ML-r2SCAN+rVV10 gives glassy TiGaMgSnOx (Ti:Ga:Mg:Sn = 36:36:18:10) (remark: a learned potential made the glass) a mass density (ρ) of 4.57 g cm⁻³. ML-r2SCAN+rVV10 gives amorphous tantalum titanium bismuth oxide (Ta0.52Ti0.41Bi0.07O2.225) (remark: a learned potential made the glass) a mass density (ρ) of 6.49 g cm⁻³. ML-r2SCAN+rVV10 gives amorphous Al32Ba31Si19B18 oxide (remark: a learned potential made the glass) a mass density (ρ) of 3.69 g cm⁻³. ML-r2SCAN+rVV10 gives amorphous Si39La36B25 oxide (remark: a learned potential made the glass) a mass density (ρ) of 4.08 g cm⁻³. ML-r2SCAN+rVV10 predicts that a-(Al0.81La0.19)2O3 (remark: a learned potential made the glass) has a mass density (ρ) of 3.94 g cm⁻³. ML-r2SCAN+rVV10 predicts that amorphous tin niobium zirconium gallium oxide (Sn0.47Nb0.23Zr0.19Ga0.11O2.06) (remark: a learned potential made the glass) has a mass density (ρ) of 5.76 g cm⁻³. ML-r2SCAN+rVV10 predicts that amorphous indium silicon zinc tin oxide (In0.36Si0.34Zn0.21Sn0.09O1.61) (remark: a learned potential made the glass) has a mass density (ρ) of 5.02 g cm⁻³. ML-r2SCAN+rVV10 gives a-B27.1Si14.6O35N23.3 (remark: a learned potential made the glass) a mass density (ρ) of 2.13 g cm⁻³. ML-r2SCAN+rVV10 gives amorphous Hf77La23 oxynitride with 36% N (remark: a learned potential made the glass) a mass density (ρ) of 8.91 g cm⁻³. ML-r2SCAN+rVV10 predicts that amorphous hafnium scandium zirconium lanthanum oxide (Hf0.36Sc0.28Zr0.25La0.11O1.805) (remark: a learned potential made the glass) has a mass density (ρ) of 6.68 g cm⁻³. ML-r2SCAN+rVV10 gives amorphous silicon tantalum strontium oxide (Si0.69Ta0.21Sr0.1O2.005) (remark: a learned potential made the glass) a mass density (ρ) of 3.68 g cm⁻³. ML-r2SCAN+rVV10 predicts that amorphous Hf66Lu34 oxide (remark: a learned potential made the glass) has a mass density (ρ) of 9.42 g cm⁻³. ML-r2SCAN+rVV10 predicts that amorphous Si53Ga47 oxynitride with 49% N (remark: a learned potential made the glass) has a mass density (ρ) of 3.80 g cm⁻³. ML-r2SCAN+rVV10 gives amorphous Sb56In34Ga10 oxide (remark: a learned potential made the glass) a mass density (ρ) of 6.29 g cm⁻³. ML-r2SCAN+rVV10 gives a-Al-Ge-O (cation ratio Al:Ge = 78:22) (remark: a learned potential made the glass) a mass density (ρ) of 3.62 g cm⁻³. ML-DFT-r2SCAN gives a-Si-Ca-B (17 at.% Ca and 5 at.% B, balance Si) (remark: a learned potential made the glass) a mass density (ρ) of 3.12 g cm⁻³.